ML-r2SCAN+U predicts that CsCoAt₃·2H₂O (space group Pcca) has a bulk elastic modulus of 14.6 GPa. ML-DFT (r2SCAN) gives one thorium and one silicon atom with their lattice sites swapped in YbThSi₂O₇ (space group C2) (charge: 0) a formation energy of a close antisite pair of 3.64 eV. ML-DFT (r2SCAN) predicts that melt-quenched amorphous (Ta₂O₅)₀.₆₅₃(TiO₂)₀.₂₆₄(MgO)₀.₀₈₃ (remark: a learned potential made the glass) has an estimated Eg (with band tails) of 3.34 eV. ML-DFT (r2SCAN) predicts that Hf₃NiRhAuAl₃ (space group P6̄) has an estimated band gap of 0.00 eV. ML-r2SCAN+rVV10 predicts that La₂Ga₂Te₃SeO₂ (space group Cc) has a me* of 0.54 m₀. ML-DFT (r2SCAN) predicts that a dilute Ge impurity in body-centered cubic W has a solution energy relative to the elemental solute of 1.20 eV. ML-DFT (r2SCAN) gives the interface between Ni₂In₃ and InP(100) an areal energy density of the interface of 0.83 J m-2. ML-DFT (r2SCAN) predicts that the (111̄) face of Ca₁₂Y₂AgPd₁₂Pt (space group P1) has an electron work function of 2.87 eV. ML-r2SCAN+rVV10 with HSE06 band edges predicts that IrO₂(110) on top of YBO₃(100) (remark: this method failed a lab check) has an electron injection barrier of 4.38 eV. ML-r2SCAN+rVV10 gives the (101̄0) face of CaGaAs₃O₁₀ (space group P6₃/mmc) (from the bulk band edges) a valence band maximum below the vacuum level of 8.53 eV. ML-DFT (r2SCAN) predicts that LiTl₃Ag₂Sn₃F₁₈ (space group P312) has a me* of 0.91 m₀. ML-r2SCAN+rVV10 predicts that ScSe(100)/TiSi₂(010) [Cmcm] (remark: this method failed a lab check) has a work of separation W_sep of 1.99 J m-2. ML-TASK predicts that Ba₃Ca₂MgZn₃Se₉ (space group P1̄) has an estimated band gap of 3.38 eV. ML-r2SCAN+rVV10 gives BaSb₂W₃O₁₅ (space group Pna2₁) a hole effective mass of 7.0 m₀. ML-r2SCAN+U and PBEsol+U gives ordered Sr₁.₅Ca₁.₅Sn₂O₇ (space group Pna2₁) an ε∞ of 3.99. ML-r2SCAN+rVV10 gives amorphous Ge19In19P13Si49 (remark: a learned potential made the glass) a formation energy per atom of 0.05 eV/atom.